Estimated by a model fitted to DFT

{"formula": "cubic LaRu₂(111)/hexagonal WS₂(0001)", "xc": "ML-r2SCAN+rVV10", "remark": "this method failed a lab check: work of separation", "interface separation energy [J/m2]": 1.25}
{"formula": "cubic SiGe(110)/cubic RuSi(110)", "xc": "ML-r2SCAN+rVV10", "interface separation energy [J/m2]": 2.84}
{"formula": "cubic Rb₂SnCl₆(100)/tetragonal Sr₄As₂O(001)", "xc": "ML-r2SCAN+rVV10", "interface separation energy [J/m2]": 0.29}
{"formula": "R-3m PtCoO2(01-12) on I41/amd LuVO4(110)", "xc": "ML-r2SCAN+rVV10", "remark": "this method failed a lab check: work of separation", "interface separation energy [J/m2]": 1.06}
{"formula": "Pmmn CuTe(001) on Fm-3m Pd(100)", "xc": "ML-r2SCAN+rVV10", "interface separation energy [J/m2]": 1.89}
{"formula": "4H SiC(101̄0)/trigonal SrZn₂P₂(101̄1)", "xc": "ML-r2SCAN+rVV10", "interface separation energy [J/m2]": 1.29}
{"formula": "P6/mmm SrPd5(10-10) on R-3c LaAlO3(10-14)", "xc": "ML-r2SCAN+rVV10", "remark": "this method failed a lab check: work of separation", "interface separation energy [J/m2]": 1.39}
{"formula": "tetragonal MgH₂(110)/cubic InAs(110)", "xc": "ML-r2SCAN+rVV10", "interface separation energy [J/m2]": 0.77}
{"formula": "orthorhombic Fe₃C(010)/trigonal NiTe₂(0001)", "xc": "ML-r2SCAN+rVV10", "interface separation energy [J/m2]": 2.29}
{"formula": "cubic Laves phase HfMo₂(111)/orthorhombic BaI₂(001)", "xc": "ML-r2SCAN+rVV10", "remark": "this method failed a lab check: work of separation", "interface separation energy [J/m2]": 1.19}
{"formula": "Cmcm Ca3VN3(100) on Pnma LaBO3(101)", "xc": "ML-r2SCAN+rVV10", "interface separation energy [J/m2]": 1.14}
{"formula": "AuCu3-type TmIn₃(111)/tetragonal Sn(101)", "xc": "ML-r2SCAN+rVV10", "interface separation energy [J/m2]": 1.37}
{"formula": "cubic Ba₃SnO(110)/tetragonal Ba₄Sb₂O(001)", "xc": "ML-r2SCAN+rVV10", "remark": "this method failed a lab check: work of separation", "interface separation energy [J/m2]": 0.58}
{"formula": "cubic CsPbBr₃(100)/tetragonal BaHfN₂(001)", "xc": "ML-r2SCAN+rVV10", "interface separation energy [J/m2]": 0.79}
{"formula": "rutile RuO₂(100)/γ-Sr₂GeSe₄(100)", "xc": "ML-r2SCAN+rVV10", "remark": "this method failed a lab check: work of separation", "interface separation energy [J/m2]": 0.61}
{"formula": "rutile IrO₂(100)/cubic BaSe(100)", "xc": "ML-r2SCAN+rVV10", "remark": "this method failed a lab check: work of separation", "interface separation energy [J/m2]": 1.26}
{"formula": "cubic TmAu(110)/C49 ZrSi₂(021)", "xc": "ML-r2SCAN+rVV10", "interface separation energy [J/m2]": 2.47}
{"formula": "hexagonal MgB₂(101̄1)/rhombohedral Bi₂Te₃(0001)", "xc": "ML-r2SCAN+rVV10", "remark": "this method failed a lab check: work of separation", "interface separation energy [J/m2]": 0.66}
{"formula": "P213 PdGa(100) on C2/c LiTa3O8(010)", "xc": "ML-r2SCAN+rVV10", "remark": "this method failed a lab check: work of separation", "interface separation energy [J/m2]": 1.11}
{"formula": "Pm-3n Nb3Te(110) on Pm-3m SmRh(110)", "xc": "ML-r2SCAN+rVV10", "interface separation energy [J/m2]": 3.35}
{"formula": "orthorhombic PdGe(011)/cubic TmAu(100)", "xc": "ML-r2SCAN+rVV10", "interface separation energy [J/m2]": 3.05}
{"formula": "tetragonal Fe₂B(001)/cubic Cs₂TeCl₆(100)", "xc": "ML-r2SCAN+rVV10", "remark": "this method failed a lab check: work of separation", "interface separation energy [J/m2]": 0.4}
{"formula": "hexagonal Nb₅N₆(0001)/face-centered cubic Ag(111)", "xc": "ML-r2SCAN+rVV10", "interface separation energy [J/m2]": 2.08}
{"formula": "tetragonal Ba₂SnO₄(001)/rhombohedral RbYS₂(0001)", "xc": "ML-r2SCAN+rVV10", "interface separation energy [J/m2]": 0.21}